Estimates from a network trained on simulations for possibly hypothetical materials

We ran ML-RPBE on a (110)-oriented TiAl surface (P4/mmm) and found that its adsorption energy of C by RPBE is 1.54 eV.

When a (112)-oriented Ti5Si2P surface (I4/mcm) is calculated with an ML model of the study of adsorption in HSE06 (starting from r2SCAN's structures), the adsorption energy of H by HSE06 is -1.36 eV.

We ran ML-r2SCAN meta-GGA on a (10-1)-oriented RhGeSb surface (P21/c) and found that its adsorption energy of F by r2SCAN is -0.55 eV.

We ran ML-RPBE on a (118)-oriented MgMn5O8 surface (I-4m2) and found that its adsorption energy of N by RPBE is 1.68 eV.

We ran an ML model of the study of adsorption in HSE06 (starting from r2SCAN's structures) on a (01-12)-oriented CaAl2As2O7 surface (R-3c) and found that its adsorption energy of NH3 by HSE06 is -1.05 eV.

We ran ML-r2SCAN meta-GGA on the (100) surface of Sc4TlGa6GePd12 (Pma2) and found that its adsorption energy of OOH by r2SCAN is 2.44 eV.

We ran ML-RPBE on a (001)-oriented Ca2ZrRuO6 surface (Pmm2) and found that its adsorption energy of Cl by RPBE is -1.01 eV.

When a (100)-oriented La2Cu2O5 surface (Ima2) is calculated with an ML model of the study of adsorption in HSE06+D4 (starting from r2SCAN+rVV10's structures), the adsorption energy of S by HSE06+D4 is -0.44 eV.